# Machine-learning estimates for real and hypothetical materials

We ran ML-HSE06 hybrid DFT on La4Ni2Ru in I-42d and found that its estimated band gap E_g is 0.0 eV. We ran ML-r2SCAN+rVV10 and HSE06 on K2ZrP2S6 in #14 and found that its high-frequency dielectric constant ε_∞ is 4.6.